ML-r2SCAN shifted to the HSE06 gap predicts that La₃MnMoO₆S₃ (space group P1̄, triclinic) has a birefringence Δn at 589 nm of 0.67. ML-r2SCAN+rVV10 shifted to the HSE06 gap predicts that Na₂LiSbCl₆ (space group R3, rhombohedral) has a birefringence Δn at 589 nm of 0.0132.